Machine-learning estimates, not calculations

crystal & method & remark & work of separation W$_{sep}$ [J/m²] \\
\hline
P2$_1$/c LaTaO$_4$(100) on Pnma LaScO$_3$(001) & ML-predicted r²SCAN+rVV10 & - & 1.62 \\
CoAl(110)/ScN(001) (rock salt structure) stack & ML-predicted r²SCAN+rVV10 & this method failed its lab check & 1.66 \\